Estimated by a model fitted to DFT

InGaZnO4 (P2/m), nearest-neighbor pair of a Nb_Zn substitution and substitutional boron on the indium sublattice, an ordered alloy | ML-HSE06 (remark: shallow levels aren't counted) | energy of the +2/+1 transition above the valence band top: 2.63 eV
Hf0.5Zr0.5O2 in hafnia's polar orthorhombic form, with Hf and Zr in alternate (001) planes, complex of a single B atom replacing Hf and substitutional Se on the O site at nearest-neighbour separation | estimated HSE06 (remark: shallow levels aren't counted) | ε(+3/+1) − E_V: 1.81 eV
wurtzite ZnO (P63mc), Al at a site normally held by Zn with P substituting for Zn as its nearest neighbour | surrogate HSE06 (remark: shallow levels aren't counted) | position of the +4/+2 level above the VBM: 1.34 eV
BN (F-43m), C on N's site next to Ga on B's site | ML-predicted HSE06 (remark: shallow levels aren't counted) | energy of the +1/0 transition above the valence band top: 0.57 eV
baddeleyite-type HfO2, As on Hf's site next to Mg on Hf's site | surrogate HSE06 (remark: shallow levels aren't counted) | ε(+1/-1) above the valence band maximum: 1.28 eV
zinc-blende GaAs, nearest-neighbour configuration of a vacancy left by a missing As atom and Li at an interstitial site | estimated HSE06 (remark: shallow levels aren't counted) | transition level above valence band (+2/0): 0.52 eV
rutile GeO2 (P42/mnm), I on O's site next to interstitial vanadium (V, which isn't a vacancy) | estimated HSE (remark: shallow levels aren't counted) | (2+/+) level relative to the valence band maximum: 3.02 eV
diamond cubic Si, complex of a V_Si vacancy and an extra, interstitial Co atom | ML-estimated HSE06 (remark: shallow levels aren't counted) | transition level above valence band (+1/0): 0.13 eV
alpha-Al2O3 (R-3c), nearest-neighbor pair of a Sn atom occupying an Al site and a Ge atom occupying an Al site | estimated HSE06 (remark: shallow levels aren't counted) | 0/-2 ionization level above the VBM: 6.16 eV
α-quartz SiO2 (P3221), K_i interstitial beside the O vacancy | surrogate HSE06 (remark: shallow levels aren't counted) | transition level above valence band (+3/+1): 1.79 eV
2H-WS2 (P63/mmc), substitutional gallium on the sulfur sublattice beside a F_S substitution | ML-HSE06 (remark: shallow levels aren't counted) | transition level above valence band (0/-1): 0.77 eV
β-Ga2O3, complex of the Ga_i defect and Ga at a site normally held by O at nearest-neighbour separation | surrogate HSE06 (remark: shallow levels aren't counted) | E(+6/+2) − E_VBM: 1.8 eV
hexagonal La2O3, Cu_La-Zn_La pair | estimated HSE06 (remark: shallow levels aren't counted) | position of the -3/-5 level above the VBM: 5.02 eV
wurtzite AlN, As on the N sublattice and the Hf_Al substitutional defect on neighbouring sites | ML-estimated HSE06 (remark: shallow levels aren't counted) | transition level above valence band (+2/+1): 0.74 eV
zinc-blende InP, complex of substitutional manganese on the indium sublattice and a hydrogen interstitial | surrogate HSE06 (remark: shallow levels aren't counted) | E(+1/0) − E_VBM: 0.17 eV
zinc-blende AlAs (F-43m), F at an As site next to Nb on the Al site | estimated HSE06 (remark: shallow levels aren't counted) | -1/-2 level, VBM-referenced: 1.89 eV
cubic Y2O3, Li replacing an Y atom next to a Cu interstitial | ML-HSE06 (remark: shallow levels aren't counted) | +1/0 thermodynamic level (from VBM): 1.28 eV
3C-SiC, Se on C's site next to a vacancy of C | ML-predicted HSE06 (remark: shallow levels aren't counted) | +2/+1 level, VBM-referenced: 1.8 eV
rock-salt MgO, nearest-neighbour configuration of C at a site normally held by O and P occupying one O site | ML-estimated HSE06 (remark: shallow levels aren't counted) | ε(-1/-3) − E_V: 4.93 eV
α-SnO (P4/nmm), S in place of one O atom beside an Ag_Sn substitution | ML-HSE06 (remark: shallow levels aren't counted) | position of the 0/-1 level above the VBM: 0.35 eV
ceria (CeO2) (Fm-3m), F on O's site next to interstitial Cl | estimated HSE06 (remark: shallow levels aren't counted) | (+1/0) level measured from the valence band maximum: 2.51 eV
zinc-blende GaP, nearest-neighbor pair of a Fe atom at an interstitial site and As replacing a Ga atom | ML-estimated HSE06 (remark: shallow levels aren't counted) | location of ε(+2/+1) above the valence band edge: 0.79 eV
orthorhombic Si2N2O, calcium replacing a silicon atom paired with a sulfur atom occupying a nitrogen site | estimated HSE06 (remark: shallow levels aren't counted) | -1/-3 charge-state transition energy above the VBM: 6.22 eV
β-Si3N4, first-neighbour pair formed by Ti occupying one Si site and the Ti_Si substitutional defect | estimated HSE06 (remark: shallow levels aren't counted) | transition level above valence band (-1/-2): 4.19 eV